Predictions of a model fitted to DFT for known or invented materials (not simulated directly):

We ran ML-r²SCAN+rVV10 on CuTa2Te4 [P2_1/m, No. 11] and found that its G is 35.6 GPa.
When La4Mn6Pd19 [I23, No. 197] is calculated with ML-r²SCAN+U, the plasma frequency ω_p is 2.45 eV.